Estimated by a model fitted to DFT

surrogate HSE06 predicts that a single Br atom replacing O directly beside the Ge_Si substitutional defect in quartz (SiO2) (P3221) (remark: shallow levels aren't counted) has an energy of the 0/-1 transition above the valence band top of 5.52 eV.

estimated HSE06 predicts that a single Na interstitial and the La_Zr substitutional defect side by side in HfZrO4 (Pc) (an ordered alloy) has a binding energy (positive if they attract) (Fermi level at the host's own trapped hole's level) of -0.04 eV.

ML-estimated HSE06 gives Al on Hf's site next to B on Hf's site in monoclinic HfO2 (remark: shallow levels aren't counted) a -3/-4 thermodynamic level (from VBM) of 5.55 eV.

estimated r2SCAN gives Nb atom at an interstitial site in the +2 charge state in Al2O3 (C2/m) (θ-phase) an energy barrier for diffusion (excluding formation) of 1.41 eV.

ML-HSE06 gives the Ga_Hf-Ga_Hf pair in hafnon (HfSiO4) (remark: shallow levels aren't counted) a 0/-1 level, VBM-referenced of 1.17 eV.

ML-estimated HSE06 predicts that Sn substituting for Si adjacent to the Sc_Si substitutional defect in 4H-SiC has a binding energy (positive if they attract) (Sc_Si(0) + Sn_Si(0) → Sc_Si–Sn_Si(0)) of -0.05 eV.

ML-HSE06 predicts that Ca on Zr's site next to a vacancy of Zr in monoclinic ZrO2 (remark: shallow levels aren't counted) has a 0/-2 level relative to the VBM of 1.53 eV.

ML-predicted HSE06 predicts that a single O vacancy paired with B substituting for Zn at nearest-neighbour distance in crystalline InGaZnO4, with Ga and Zn ordered in rows (remark: shallow levels aren't counted) has a transition level above valence band (+3/+1) of 2.59 eV.

surrogate HSE06 gives Nb on Ge's site next to a vacancy of O in alpha-quartz GeO2 (P3121) a fixed-charge binding energy (q = -1) of 0.35 eV.

estimated HSE06 gives a complex of Lu replacing a B atom and substitutional Ti on the B sublattice in h-BN (P63/mmc) (remark: shallow levels aren't counted) a E(+2/+1) − E_VBM of 0.24 eV.

ML-predicted HSE06 gives interstitial N atoms with charge +5 in Ga2O3 (β-phase) a migration energy of 1.64 eV.

surrogate HSE06 gives a complex of a Li interstitial and an extra, interstitial Na atom in zinc-blende GaP (F-43m) a binding energy evaluated at mid-gap of -0.29 eV.